Estimated by a model fitted to DFT

baddeleyite (zirconium dioxide), defect pair of aluminum incorporated on the zirconium sublattice and sulfur incorporated on the oxygen sublattice (Al_Zr–S_O); estimated HSE; binding energy (positive if they attract) (Al_Zr(-1) + S_O(+6) → Al_Zr–S_O(+5)) 3.43 eV
hafnium silicate (HfSiO₄) [I4₁/amd], defect pair of chlorine incorporated on the oxygen sublattice and a vacancy on the oxygen sublattice (Cl_O–V_O); ML-predicted HSE; binding energy (positive if they attract) (Fermi level at mid-gap) 0.43 eV
monoclinic hafnia [P2₁/c], defect pair of silver incorporated on the hafnium sublattice and scandium incorporated on the hafnium sublattice (Ag_Hf–Sc_Hf); ML-estimated HSE; binding energy (positive if they attract) (Fermi level at the host's own trapped hole's level) 0.51 eV
alpha-quartz silica, defect pair of a fluorine interstitial defect and a potassium interstitial defect (Fᵢ–Kᵢ); ML-HSE (remark: shallow levels aren't counted); transition level above valence band (+1/0) 0.93 eV